Surrogate-model predictions

ML-predicted HSE06 run on 4H-SiC, Mn substituting for Si next to Y at a Si site finished: binding energy (positive if they attract) (Mn_Si(0) + Y_Si(-1) → Mn_Si–Y_Si(-1)) = 0.22 eV
estimated HSE06 run on monoclinic ZrO2, Na on Zr's site next to interstitial O (remark: shallow levels aren't counted) finished: transition level above valence band (+1/0) = 1.12 eV
surrogate r2SCAN run on Si2N2O, P atom at an interstitial site, q = +3, orthorhombic finished: rate-limiting migration barrier = 1.31 eV
estimated HSE06 run on rock-salt MgO, N on the O sublattice in the first coordination shell of one In atom in place of a host Mg atom finished: binding energy in the neutral charge state = 4.65 eV
ML-predicted HSE06 run on theta-Al2O3, single Ga atom replacing Al adjacent to a single Nb atom replacing Al (remark: shallow levels aren't counted) finished: +2/+1 level relative to the VBM = 3.19 eV
surrogate HSE06 run on monoclinic Ga2O3, P in place of one O atom paired with an extra, interstitial Ga atom finished: defect-pair binding energy for P_O(+3) + Ga_i(+3) → P_O–Ga_i(+6) = -1.64 eV
estimated HSE06 run on hexagonal BN, Mo_B substitution paired with a H atom at an interstitial site finished: binding energy (Fermi level at the valence band's top) = -1.1 eV
surrogate HSE06 run on monoclinic hafnium oxide, pair made of a vacant O site and a vanadium interstitial defect (remark: shallow levels aren't counted) finished: transition level above valence band (+4/+3) = 2.45 eV